## CaBi2Te4 in R-3m, (0001) surface
ML-RPBE results
S adsorption energy (RPBE): 1.24 eV